Please note that all values here are machine-learned estimates of the indicated method's results, not actual calculations or measurements. Some random noise has been added.

ML-r²SCAN dopant segregation energy for bismuth substituting for Ge at the interface between WSi<sub>2</sub> (MoSi2 type) and Ge(110) (remark: an idealized interface): -0.7 eV.
Within the ML-HSE approximation, the complex binding energy for neutral defects (> 0 is attractive) for vanadium at an interstitial site next to a rhenium dopant on a silicon site in zinc-blende Si0.5Ge0.5 (ordered mixed crystal) takes the value 2.5 eV.
The predicted binding energy (positive if they attract) (between neutral defects) for the Ca-F pair (Ca_Ge–F_i) in α-quartz GeO2, using ML-HSE, is 2.41 eV.
The predicted binding energy Eb (neutral pair from neutral constituents, energy cost of separating the pair) for Ta on Si's site next to interstitial W in zinc-blende SiGe (F-43m, an ordered alloy), using ML-HSE, is 1.65 eV.
Going by ML-HSE, the binding energy (positive if they attract) (between neutral defects) for the (Si_{As} + F_{i}) complex in aluminum arsenide should be 1.38 eV.
According to ML-HSE, the interstitial trapping energy (energy before capture minus energy after, neutral charge states throughout) for the Mn_i defect trapped by a complex of one vacancy and one In on adjoining lattice sites in germanium (Ge) equals 2.5 eV.
Applied to Mg(Ge)–Fe(Si) in zinc blende Si0.5Ge0.5 (#216, chemically ordered alloy), ML-HSE gives the binding energy (positive if they attract) (between neutral defects) as about 1.3 eV.
What does ML-HSE give for the binding energy Eb for neutral defects (isolated defects minus complex) of a vacancy–silver defect pair (v_Al–Ag_i) in alpha-Al2O3 (R-3c)? 10.9 eV.
If ML-r²SCAN is used for Pt(111)/B-terminated ReB<sub>2</sub>(0001) with oxygen impurities at 5.9e14 cm⁻² between film and substrate (remark: not checked against measurements), the resulting relaxed separation energy per unit area is 1.29 J/m².
For reference, the ML-r²SCAN+rVV10 separation energy per unit area (after relaxation, impurity kept on the side that minimizes the energy) for Pb(001) on TaSi<sub>2</sub>(10-11) with chlorine at an areal density of 8.1 nm^-2 between them (remark: this method has passed no lab check, and failed one on pairs that react) is about 0.5 J/m².
For the Au(001)/HfGeO<sub>4</sub>(001) boundary decorated with 8.5e14 atoms/cm² of carbon (remark: this method failed a lab check: a work of adhesion's change between two substrates), the relaxed separation work (lower of the values for leaving the impurity on the film or on the substrate) at the ML-r²SCAN+rVV10 level of theory is 0.71 J/m².
Checked the ML-HSE stepwise interstitial binding energy for interstitial niobium bound to the vacancy-centred In2V cluster in diamond-cubic germanium (remark: all defects neutral) and got about 2.4 eV.
